Surrogate-model predictions for known or invented materials (not simulated directly):

We ran ML-r2SCAN on SrGa2Br6 (R3) and found that its effective hole mass along the crystallographic c axis is 2.77 mₑ.
When cesium silver chloride (CsAg3Cl4) (I-42m) is calculated with ML-r2SCAN+rVV10, the effective hole mass along the crystallographic c axis is 2.23 mₑ.
We ran ML-r2SCAN on francium lithium iridium hydride (Fr2LiIrH6) (P-3m1) and found that its effective hole mass along the crystallographic c axis is 20.1 mₑ.
When TlMg2SbO6 (R3) is calculated with ML-r2SCAN, the effective hole mass along the crystallographic c axis is 4.1 mₑ.
We ran ML-r2SCAN on AgZnAlO3 (P21) and found that its effective hole mass along the crystallographic c axis is 4.7 mₑ.
When Ag4MgF6 (P4/mnc) is calculated with ML-r2SCAN+U, the effective hole mass along the crystallographic c axis is 6.7 mₑ.
When YS2 (P21/c) is calculated with ML-r2SCAN, the effective hole mass along the crystallographic c axis is 0.35 mₑ.
When Ta3TeI4Br3 (P3m1) is calculated with ML-r2SCAN+rVV10, the effective hole mass along the crystallographic c axis is 7.4 mₑ.